MoGe2(100) (Pnma) deposited on InGaAs2(001) (P-4m2) [zincblende (100)] by ML-r2SCAN+rVV10 (remark: this method failed a lab check) => work of separation per unit area 1.5 J m-2
P63/mmc C(0001) on Cmcm BaPd(010) by ML-r2SCAN+rVV10 (remark: this method failed a lab check) => work of separation per unit area 0.7 J m-2
NbSe3(10-1) (P21/m) deposited on La2O2S(0001) (P-3m1) by ML-r2SCAN+rVV10 (remark: this method failed a lab check) => work of separation per unit area 0.4 J m-2
CuGaS2(110) (I-42d) deposited on LiPd(10-10) (P-6m2) by ML-r2SCAN+rVV10 (remark: this method failed a lab check) => work of separation per unit area 1.7 J m-2
CdAs2O6(10-12) (P-31m) deposited on MgPdF6(01-12) (R-3) by ML-r2SCAN+rVV10 (remark: this method failed a lab check) => work of separation per unit area 0.6 J m-2
Ga(100) (Cmce) deposited on MgCl2(0001) (P-3m1) by ML-r2SCAN+rVV10 (remark: this method failed a lab check) => work of separation per unit area 0.2 J m-2
MgWO4(11-1) (P2/c) deposited on LaAsTe(101) (Pnma) by ML-r2SCAN+rVV10 (remark: this method failed a lab check) => work of separation per unit area 0.7 J m-2
Ag3Sn(100) (Pmmn) deposited on ThOTe(001) (P4/nmm) by ML-r2SCAN+rVV10 (remark: this method failed a lab check) => work of separation per unit area 0.5 J m-2
Sn(100) (I41/amd) deposited on Nb2Se9(010) (P-1) by ML-r2SCAN+rVV10 (remark: this method failed a lab check) => work of separation per unit area 0.6 J m-2
Bi2O2S(110) (Pnnm) deposited on Ba3V2O8(01-12) (R-3m) by ML-r2SCAN+rVV10 (remark: this method failed a lab check) => work of separation per unit area 0.7 J m-2
GeO2(100) (P42/mnm) deposited on MgAl2O4(111) (Fd-3m) by ML-r2SCAN+rVV10 (remark: this method failed a lab check) => work of separation per unit area 1.2 J m-2
MoGe2(001) (Pnma) deposited on Co2AlSi2(11-20) (P-3m1) by ML-r2SCAN+rVV10 (remark: this method failed a lab check) => work of separation per unit area 3.1 J m-2
Pnnm Pd2B(110) on Fd-3m LaRh2(100), fit 2 by ML-r2SCAN+rVV10 (remark: this method failed a lab check) => work of separation per unit area 3.3 J m-2
YbIn(110) (Pm-3m) deposited on FeP2(010) (Pnnm) by ML-r2SCAN+rVV10 (remark: this method failed a lab check) => work of separation per unit area 2.1 J m-2
Pd5B2(100) (C2/c) deposited on TaB(001) (Cmcm), fit 3 by ML-r2SCAN+rVV10 (remark: this method failed a lab check) => work of separation per unit area 4.3 J m-2
Ni2In3(0001) (P-3m1) deposited on InSb(111)A (F-43m) by ML-r2SCAN+rVV10 (remark: this method failed a lab check) => work of separation per unit area 1.3 J m-2